Machine-learning estimates, not calculations

Rh(111) on a rock salt-type ZrC(110) substrate by ML-predicted r²SCAN+rVV10 (remark: this method has passed no lab check, and failed one on pairs that react) => work of separation 4.96 J/m²